ML-estimated hardness of N5SiCe2 is 11.4 gigapascals at RT.
V17P31 is associated with an ML-estimated Vickers hardness H_V of 14.0 gigapascals.
Thanks — so Mn2ZnS4 has an ML-estimated indentation hardness of 3.5 GPa, right?